ML-r2SCAN with HSE06 band edges predicts that a Mg antisite on the Ba site (Mg_Ba) in monoclinic Ba3Mg2Si2N6 (C2/c) (in the growth that favours it most) (remark: further charges may be stable) has a defect formation energy at mid-gap of 1.30 eV. an ML model of the study of a defect (r2SCAN, against HSE06's band edges) predicts that Ni on B's site in Si3BN5 (R-3) (remark: further charges may be stable) has a defect formation energy (DFE) with E_F at the center of the band gap, under defect-favoring growth conditions of 2.77 eV. an ML model of the study of a defect (r2SCAN, against HSE06's band edges) predicts that H at an interstitial site (H_i) in tetragonal Ba2ZrO4 (I4/mmm) (remark: further charges may be stable) has a defect formation energy (DFE) with E_F at the center of the band gap, under defect-favoring growth conditions of 0.65 eV. ML-r2SCAN with HSE06 band edges gives Se replacing Br (Se_Br) in orthorhombic Y3O4Br (Cmcm) (in the growth that favours it most) (remark: further charges may be stable) a defect formation energy at mid-gap of 0.18 eV.